Task: estimate the ML-r2SCAN meta-GGA result for CrZnGe in Fdd2.
Answer: estimated E_g 0.0 eV

Q: What does ML-r2SCAN meta-GGA give for Mg₃V₂₈Si₂₁Mo₁₂ in Pc?
A: The estimated E_g is 0.0 eV.

Q: What does ML-r²SCAN+rVV10 give for La₂In₃SnTe₆ in C2/m?
A: The estimated E_g is 0.0 eV.

Q: What does ML-r²SCAN+rVV10 give for Pt₃Bi₄Te₂ in P31m?
A: The estimated E_g is 0.0 eV.